Estimated by a model fitted to DFT

Calculations on the O_N–Y_Si pair in sinoite (disilicon dinitride oxide) with ML-predicted DFT-HSE06 yield a pair binding energy (O_N^• + Y_Si^× → (O_N-Y_Si)^•, positive if bound) of 1.42 eV.